{"formula": "RbLiMg3O4", "sg": "Cm, monoclinic", "xc": "ML-r2SCAN", "CBM effective mass [m0]": 0.4}
{"formula": "SrMgGe(PO4)2", "sg": "P-1, triclinic", "xc": "ML-r2SCAN", "CBM effective mass [m0]": 2.3}
{"formula": "AuBr2", "sg": "P-1, triclinic", "xc": "ML-r²SCAN+rVV10", "CBM effective mass [m0]": 0.8}
{"formula": "Sr6CaMg2RhO11", "sg": "R-3c, rhombohedral", "xc": "ML-r2SCAN", "CBM effective mass [m0]": 6}
{"formula": "RbCaLaBr6", "sg": "P4/mmm", "xc": "ML-r²SCAN+rVV10", "CBM effective mass [m0]": 23}
{"formula": "Li2ThSnSe4", "sg": "P2/m, monoclinic", "xc": "ML-r²SCAN+rVV10", "CBM effective mass [m0]": 0.7}
{"formula": "Ag2BaGeTeS3", "sg": "Cm, monoclinic", "xc": "ML-r²SCAN+rVV10", "CBM effective mass [m0]": 0.26}
{"formula": "TlBF6", "sg": "R-3", "xc": "ML-HSE06 with spin-orbit coupling where it matters", "CBM effective mass [m0]": 0.8}
{"formula": "BaHg3Os4F24", "sg": "C2/c, monoclinic", "xc": "ML-r2SCAN", "CBM effective mass [m0]": 23}
{"formula": "BaWN3", "sg": "C2/m, monoclinic", "xc": "ML-r2SCAN", "CBM effective mass [m0]": 1.6}
{"formula": "C12H16ZnK2N12O16", "sg": "C2/m, monoclinic", "xc": "ML-r²SCAN+rVV10", "CBM effective mass [m0]": 4}
{"formula": "Ga2Se2S", "sg": "I41md, tetragonal", "case": "carriers: electrons", "xc": "ML-HSE06 with spin-orbit coupling where it matters, over all directions", "CBM effective mass [m0]": 0.4}
{"formula": "ordered Sr0.5Ca0.5CO3", "sg": "C2/c, monoclinic", "xc": "ML-r2SCAN", "CBM effective mass [m0]": 1.5}
{"formula": "sodium orthogermanate", "sg": "P-1, triclinic", "xc": "ML-r²SCAN+U", "CBM effective mass [m0]": 0.4}
{"formula": "K4InCl5", "sg": "I4/mmm, tetragonal", "xc": "ML-r²SCAN+rVV10", "CBM effective mass [m0]": 0.6}
{"formula": "Ca3BeZn2F12", "sg": "Cmc21", "xc": "ML-r2SCAN", "CBM effective mass [m0]": 0.6}